Na3Mg6ScP6O24 (space group R-3c)
functional: ML-HSE06
electronic dielectric constant: 2.58

AlGa3O6 (space group P-1), substitutional palladium on the gallium site (Pd_Ga), in the growth regime where the defect forms most readily
functional: ML-r2SCAN with HSE06 band edges
remark: further charges may be stable
defect formation enthalpy with the Fermi energy at midgap: 1.71 eV

In3Au4Sr (space group P4/mmm)
functional: ML-r2SCAN
Drude plasma energy ħΩ_p: 5.99 eV

SnK2As2S6 (space group P-3)
functional: ML-r2SCAN+rVV10
effective mass of a hole (m*_h): 1.98 m_e

cubic V3Sn(100)/monoclinic HfS3(001) interface
functional: ML-r2SCAN+rVV10 with HSE06 band edges
remark: this method failed a lab check
electron barrier height: 0.18 eV

P-3m1 Sc2C(0001) on Cc Cu2SnS3(010)
functional: ML-r2SCAN+rVV10 with HSE06 band edges
remark: this method failed a lab check
electron barrier height: -0.25 eV

CrCaTlCl6 (space group P2/m)
functional: ML-HSE06
estimated E_gap: 3.21 eV

InMn2O4 (space group I41/amd)
functional: ML-r2SCAN+U
estimated E_gap: 0.24 eV